Approximate values: calculated results with some random noise added.

Turning to the In0.25Ga0.75N/GaN(0001) heterostructure with an interfacial N atom replaced by Sb (2.85×10¹⁴ per cm²), the approximate HSE06 energy of segregation to the interface from within In0.25Ga0.75N amounts to -0.2 eV.
Within the approximate r2SCAN approximation, the Em (3D, upper bound) for Ca_i migration in hexagonal La2O3 (2+ charge state) takes the value 2.61 eV.
For a TaN(10-10) (P-6m2) contact to Bi2O2Te(112) (remark: this method failed a lab check: a barrier's change between two metals on one substrate), approximate r²SCAN+rVV10 with HSE06 band edges gives the n-type SBH as about 0.1 eV.
Q: What is the approximate HSE06 (2-/0) thermodynamic transition level above the valence band edge for interstitial O in 4H-SiC (P63mc)? A: about 2.2 eV.
The approximate r²SCAN+rVV10 with HSE06 band edges result for the VBM of Sr3P2O8 relative to CuAlS2 of the Sr3P2O8(01-12)/CuAlS2(110) interface is -2.78 eV.
The migration barrier for 3D diffusion for Zr_i migration in ZnTe (1+ charge state, unpaired electrons: 3) (remark: The search reached its limit of time before it had tried every likely hop, so a lower path is likelier than usual; If the spin changes on the way, to 1 unpaired electrons, the barrier in r2SCAN could be as low as 1.38 eV), according to approximate r2SCAN, is about 2.18 eV.
If approximate r2SCAN is used for N_O-N_O in rutile GeO2 (No. 136), the resulting ΔE relative to the closest pair (lowest found, q = -2, d = 4.3 Å) is -0.3 eV.
When SnS2 on SbI3 (remark: this method failed a lab check: barrier for holes) is treated with approximate r²SCAN+rVV10 with HSE06 band edges, the VBM of SbI3 relative to SnS2 is 0.92 eV.
With the approximate HSE06 functional, the migration energy for two-dimensional diffusion in the (0 1 0) plane for H_i migration in orthorhombic YF3 (1+ charge state) works out to 0.9 eV.
For Sn substituting for Al, Ga or In at the In0.5Al0.5P/In0.5Ga0.5P(001) interface (0.78×10¹⁴ per cm²), we find the approximate r2SCAN energy of segregation to the interface from within In0.5Ga0.5P to be about 0.1 eV.
Going by approximate r2SCAN, the Em (3D, upper bound) for Na migration by the interstitial mechanism in GeO2 (P3121, α-quartz, charge +1) (remark: 1 of the search's elastic bands or relaxations gave no result, which could hide a lower path) should be 1.25 eV.
For Ag_i migration in rhombohedral LaAlO3 (2+ charge state, unpaired electrons: 1), the approximate HSE06 migration barrier for 3D diffusion is about 1.20 eV.
